{"formula": "amorphous Si1O1.22N0.52 on GaN", "xc": "ML-r2SCAN with hybrid band edges", "remark": "a learned potential made the glass; this method failed a lab check", "band offset CBM(Si1O1.22N0.52) − CBM(GaN) [eV]": 3.37}
{"formula": "non-crystalline S73Ge20Sb7", "xc": "ML-r2SCAN+D3", "remark": "a learned potential made the glass", "formation energy per atom [eV per atom]": -0.18}
{"formula": "CdS", "sg": "P63mc", "case": "Cd vacancy", "xc": "ML-hybrid DFT (HSE06)", "remark": "further charges may be stable", "(0/-1) thermodynamic transition level above the valence band edge [eV]": 1.03}
{"formula": "Ag3NSO3", "sg": "R3c", "case": "at 300 K", "xc": "ML-DFT (r2SCAN)", "κ_lat without phonon-isotope scattering [W/m·K]": 0.83}
{"formula": "germanium(111) with a palladium ditelluride overlayer", "xc": "ML-r2SCAN with HSE06 band edges", "remark": "this method failed a lab check", "barrier height ΦBn [eV]": 0.55}
{"formula": "Cu2RhIrSe2", "sg": "P21", "case": "(001) surface", "xc": "ML-RPBE", "energy of adsorption of OH (GGA-RPBE) [eV]": 0.64}
{"formula": "Na5Mg3SbN", "sg": "P4mm", "xc": "ML-DFT (r2SCAN)", "ωp [eV]": 3.60}
{"formula": "aluminum phosphide (110) with a lanthanum overlayer", "xc": "ML-DFT (r2SCAN)", "interfacial energy [J/m2]": -2.29}
{"formula": "Hf3TiPt4", "sg": "Pm", "xc": "ML-DFT (r2SCAN)", "rigidity modulus [GPa]": 54}
{"formula": "Bi7NiGe8Te20", "sg": "I4mm", "xc": "ML-r2SCAN+D4", "estimated energy gap [eV]": 0.00}
{"formula": "Ir3BeSi2", "sg": "P-4m2", "xc": "ML-DFT (r2SCAN)", "rigidity modulus [GPa]": 98}
{"formula": "orthorhombic platinum silicide (101) grown on zircon-type hafnium silicate (110)", "xc": "ML-r2SCAN+rVV10", "remark": "this method failed a lab check", "ideal work of separation [J/m2]": 0.79}
{"formula": "junction between β-Al0.75Ga1.25O3 and β-Al1.5Ga0.5O3 grown on β-Al0.5Ga1.5O3(010)", "xc": "an ML model of a dielectric-dependent hybrid+SOC", "remark": "this method failed a lab check", "band offset VBM(β-Al0.75Ga1.25O3) − VBM(β-Al1.5Ga0.5O3) [eV]": 0.15}
{"formula": "Rh3Co(112) surface", "sg": "I4/mmm", "xc": "ML-DFT (r2SCAN)", "DFT-r2SCAN adsorption energy of atomic sulfur [eV]": -2.24}
{"formula": "Y3Sb2Te", "sg": "I4/mmm", "xc": "ML-DFT (r2SCAN)", "K0 [GPa]": 64}
{"formula": "fcc Cu", "case": "isolated La impurity", "xc": "ML-DFT (r2SCAN)", "solution enthalpy referenced to the pure solute element [eV]": 2.32}
{"formula": "TiTe on β-Ga2O3(001)", "xc": "ML-r2SCAN with HSE06 band edges", "remark": "this method failed a lab check", "barrier height ΦBn [eV]": -0.21}
{"formula": "Bi6SbO12", "sg": "R-3", "xc": "ML-DFT-PBEsol", "K0 [GPa]": 94}
{"formula": "SiAu2Ga4", "sg": "Fddd", "xc": "ML-DFT (r2SCAN)", "K0 [GPa]": 87}
{"formula": "Sr2BiIn3O8", "sg": "R3m", "case": "O vacancy, in the growth that favours it most", "xc": "ML-r2SCAN with HSE06 band edges", "remark": "further charges may be stable", "energy of defect formation with the Fermi level at the gap centre [eV]": 1.17}
{"formula": "ZnS", "sg": "P6_3mc", "case": "interstitial Zn (Zn(i)) diffusion, ion charge: 2, path: the easiest", "xc": "ML-r2SCAN+rVV10 on a learned potential's paths", "activation barrier for hopping [eV]": 0.55}
{"formula": "C6H15N3OP2", "sg": "P-3", "xc": "ML-r2SCAN+rVV10", "formation energy from the elements [eV per atom]": -0.26}
{"formula": "Ca5InGe6", "sg": "Immm", "xc": "ML-DFT (r2SCAN)", "rigidity modulus [GPa]": 29.7}
{"formula": "AuCr4S8", "sg": "F-43m", "xc": "ML-r2SCAN+rVV10", "ωp [eV]": 1.85}
{"formula": "κ-Al2O3", "case": "Cr(Al), in the growth that favours it most", "xc": "ML-r2SCAN with HSE06 band edges", "remark": "further charges may be stable", "energy of defect formation with the Fermi level at the gap centre [eV]": 0.68}
{"formula": "PbCu7W8O32(102) surface", "sg": "P4/mmm", "case": "from the bulk band edges", "xc": "ML-r2SCAN+U", "VBM depth below vacuum [eV]": 7.03}
{"formula": "K4MgP14", "sg": "P-1", "xc": "ML-r2SCAN, quasi-harmonic to first order", "r²SCAN orientation-averaged coefficient of linear thermal expansion at 300 K [ppm/°C]": 27.5}
{"formula": "amorphous Si67Sr16Ta10Ti7 oxynitride with 12% N", "xc": "ML-hybrid DFT (HSE06)", "remark": "a learned potential made the glass", "estimated electronic gap counting tail states [eV]": 3.91}
{"formula": "TlAg2PdF5", "sg": "P4/mbm", "xc": "ML-DFT (r2SCAN)", "rigidity modulus [GPa]": 12.1}
{"formula": "junction between β-In0.25Ga1.75O3 and β-Al0.75Ga1.25O3 grown on β-AlGaO3(010)", "xc": "an ML model of a dielectric-dependent hybrid+SOC", "remark": "this method failed a lab check", "band offset VBM(β-In0.25Ga1.75O3) − VBM(β-Al0.75Ga1.25O3) [eV]": 0.00}
{"formula": "Na2NiSeS", "sg": "Cmc2_1", "xc": "ML-r2SCAN+rVV10", "direction-averaged phonon thermal conductivity of the isotopically pure crystal at 300 K from the Boltzmann transport equation with r2SCAN [W/m·K]": 2.79}
{"formula": "tetragonal tantalum phosphide (101)/tetragonal tin dioxide (100) stack", "xc": "ML-r2SCAN+rVV10 with HSE06 band edges", "remark": "this method failed a lab check", "barrier height ΦBn [eV]": -0.40}